According to ML-r²SCAN with HSE06 band edges, the PtGe2/ZnO(0001) interface (remark: this method failed a lab check) has a Schottky barrier Φn of 0.13 eV.
At the ML-r²SCAN+D3 level, non-crystalline Sb65Ga27Se8 (remark: a learned potential made the glass) shows an energy of formation of -0.14 eV/atom.
According to ML-r2SCAN meta-GGA, NaKRhF6 (P42nm) has an E_f of -2.38 eV/atom.
According to ML-HSE06 hybrid DFT, non-crystalline SiO2-La2O3-TiO2 (molar ratio 64.8:13.6:21.6) (remark: a learned potential made the glass) has an estimated band gap including tail states of 4.82 eV.
At the ML-r2SCAN meta-GGA level, the Nb2AlC/Cd2SeTe(001) interface shows a specific interfacial energy of 0.10 J m⁻².
According to ML-r²SCAN+rVV10, Sc2HfN3 (P-3m1) has an estimated VBM–CBM gap of 0.00 eV.
At the ML-r2SCAN meta-GGA level, HfNbO4 (P-421m) shows an estimated VBM–CBM gap of 0.35 eV.
According to ML-r2SCAN meta-GGA, amorphous Ni78P12Si10 (remark: a learned potential made the glass) has a formation energy E_f of -0.28 eV/atom.
At the ML-r²SCAN+D3 level, non-crystalline Te34Ge32Se26Si8 (remark: a learned potential made the glass) shows an estimated Eg (without band tails) of 1.20 eV.
At the ML-r2SCAN meta-GGA level, amorphous Se51Si49 oxide (remark: a learned potential made the glass) shows an energy of formation of -2.16 eV/atom.
At the ML-r2SCAN meta-GGA level, Si7Rh9Cl15O20 (C2/c) shows an E_f of -1.68 eV/atom.
At the ML-GGA-PBEsol level, Ba2IrAgC (P4/mmm) shows a resistivity ρ at 300 K of 19.5 μΩ·cm.